Surrogate-model predictions

estimated r2SCAN+rVV10 predicts that P4132 Ta3Al2C(110) on Cmc21 Sr2Nb2O7(010) (remark: this method failed a lab check: work of separation) has an ideal work of separation of 1.89 J m⁻².
estimated r2SCAN+rVV10 gives P63/mmc PtSb(10-10) on Im-3m Na(110) an ideal work of separation of 1.35 J m⁻².
estimated r2SCAN+rVV10 predicts that a ZrIr$_3$ (111)/CuAl$_2$ (211) junction has an ideal work of separation of 4.32 J m⁻².
estimated r2SCAN+rVV10 gives a VB$_2$ (10$\bar{1}$1)/NdMg$_2$ (111) junction an ideal work of separation of 2.78 J m⁻².
estimated r2SCAN+rVV10 gives a hexagonal NbN (10$\bar{1}$2)/AlB2-type YSi$_2$ (11$\bar{2}$0) junction an ideal work of separation of 2.67 J m⁻².
estimated r2SCAN+rVV10 gives an YIr$_2$ (111)/TiRu (110) junction an ideal work of separation of 3.76 J m⁻².
estimated r2SCAN+rVV10 gives a ZrRh$_3$ (100)/NiSi$_2$ (110) junction an ideal work of separation of 4.46 J m⁻².
estimated r2SCAN+rVV10 gives an Ag (110)/Fe$_2$B (211) junction an ideal work of separation of 2.32 J m⁻².